Predictions of a model fitted to DFT for possibly hypothetical materials (not calculations)

Formula	Space group	Functional	Polaron binding energy for holes [meV]
monoclinic AgGa$_{5}$S$_{8}$	P2$_{1}$/c	ML-DFT-r2SCAN	80
LiSr2C3H	P4/mbm	ML-DFT-r2SCAN	84
cubic Mg$_{3}$MnS$_{4}$	P$\bar{4}$3m	ML-DFT-r2SCAN	122
CsRbSnS3	C2/m, #12	ML-r2SCAN+rVV10 and r2SCAN	113
orthorhombic CaSn$_{2}$O$_{5}$	Cmcm	ML-DFT-r2SCAN	299
trigonal K$_{2}$Na$_{2}$Si$_{5}$O$_{12}$	P$\bar{3}$m1	ML-DFT-r2SCAN	479
tetragonal Na$_{2}$CuNbS$_{4}$	P$\bar{4}$2m	ML-DFT-r2SCAN	69
pyrochlore Y$_{2}$Pt$_{2}$O$_{7}$	-	ML-DFT-r2SCAN	98
monoclinic SrAlGeBO$_{6}$	P2$_{1}$/c	ML-DFT-r2SCAN	469
trigonal BaBiSbO$_{6}$	P$\bar{3}$1c	ML-DFT-r2SCAN	279
orthorhombic CaLaRbTe$_{2}$Se	Cmcm	ML-r2SCAN+rVV10 and r2SCAN	49
orthorhombic Ag$_{2}$GeTe$_{2}$Se	Cmc2$_{1}$	ML-r2SCAN+rVV10 and r2SCAN	5.8
orthorhombic Be$_{4}$Te$_{3}$Se	Pmm2	ML-r2SCAN+rVV10 and r2SCAN	18.5
monoclinic Lu$_{15}$InO$_{24}$	C2	ML-DFT-r2SCAN	344
orthorhombic MgBi$_{2}$Se$_{4}$	Pmma	ML-r2SCAN+rVV10 and r2SCAN	29
monoclinic AgMgGaS$_{3}$	Cm	ML-r2SCAN+rVV10 and r2SCAN	66
monoclinic KAsSe$_{2}$	Cc	ML-r2SCAN+rVV10 and r2SCAN	51
cubic RuBiS	P2$_{1}$3	ML-DFT-r2SCAN	5.7
tetragonal Sr$_{2}$Ca$_{2}$Sb$_{2}$O	I4/mmm	ML-r2SCAN+rVV10 and r2SCAN	32
CdIn2Te2Se2	P1	ML-r2SCAN+rVV10 and r2SCAN	14.7
tetragonal Ge$_{3}$O$_{4}$	P4$_{2}$/mbc	ML-DFT-r2SCAN	181
orthorhombic NaGa$_{5}$S$_{8}$	Cmc2$_{1}$	ML-r2SCAN+rVV10 and r2SCAN	92
rhombohedral LiAl$_{2}$Si$_{2}$HC$_{8}$	R3m	ML-DFT-r2SCAN	93
K3Cu3Sb2	R-3m	ML-DFT-r2SCAN	23.9
orthorhombic Ni$_{2}$TiO$_{4}$	Pnma	ML-DFT-r2SCAN	196
tetragonal BaGaInSe$_{4}$	P4/nbm	ML-r2SCAN+rVV10 and r2SCAN	41
rhombohedral ScSnS$_{3}$	R3	ML-DFT-r2SCAN	61
monoclinic LiMgCdAlO$_{4}$	Pc	ML-DFT-r2SCAN	330
Cs2KAsO4	P21/m	ML-DFT-r2SCAN	314
monoclinic Zn$_{3}$Cu$_{2}$Si$_{3}$Ag$_{6}$S$_{13}$	Pc	ML-DFT-r2SCAN	43
Ca4Sb2S	I-42d	ML-r2SCAN+rVV10 and r2SCAN	26.8
triclinic NiGa$_{2}$Te$_{2}$Se$_{2}$	P1	ML-r2SCAN+rVV10 and r2SCAN	9.9